Estimates for ideal, clean interfaces

With ML-predicted r²SCAN+rVV10, we obtain for LiRhO₂ (10-14) (R-3m)/PbZrO₃ (001) (Pbam) a work of separation of 2.3 J/m².
With ML-predicted r²SCAN+rVV10, we obtain for Cmcm YGe3(010) on Cmcm ScGe(010) a work of separation of 2.7 J/m².
Calculations on SrH₂ (001) (Pnma)/Ca₂SnO₄ (010) (Pbam) with ML-predicted r²SCAN+rVV10 yield a work of separation of 1.3 J/m².
Calculations on Fe₃O₄ (100) (Fd-3m)/AuSn (10-10) (P6₃/mmc) with ML-predicted r²SCAN+rVV10 yield a work of separation of 1.2 J/m².
Calculations on AuZn (100) (Pm-3m)/AlGaN₂ (010) (Pmc2₁) [wurtzite (10-10)] with ML-predicted r²SCAN+rVV10 (remark: this method failed a lab check: work of separation) yield a work of separation of 2.4 J/m².
Calculations on HfSi (001) (Pnma)/Mo₂N (101) (I4₁/amd) with ML-predicted r²SCAN+rVV10 yield a work of separation of 3.9 J/m².
With ML-predicted r²SCAN+rVV10, we obtain for TaSe₃ (001) (P2₁/m)/YB₂ (11-20) (P6/mmm) a work of separation of 1.6 J/m².
Calculations on Co (111) (Fm-3m)/TiGe₂ (010) (Fddd) with ML-predicted r²SCAN+rVV10 yield a work of separation of 3.3 J/m².
Calculations on Sb₂Te₃ (0001) (R-3m)/SbI₃ (0001) (R-3) with ML-predicted r²SCAN+rVV10 yield a work of separation of 0.3 J/m².
With ML-predicted r²SCAN+rVV10, we obtain for LaSn₃ (100) (Pm-3m)/YNiBi (100) (F-43m) (remark: this method failed a lab check: work of separation) a work of separation of 2.1 J/m².
With ML-predicted r²SCAN+rVV10, we obtain for PrB₆ (111) (Pm-3m)/Ag₂SeO₄ (001) (Fddd) (remark: this method failed a lab check: work of separation) a work of separation of 2.5 J/m².
With ML-predicted r²SCAN+rVV10, we obtain for CoGa (110) (Pm-3m)/LaCu₂ (10-11) (P6/mmm) a work of separation of 2.6 J/m².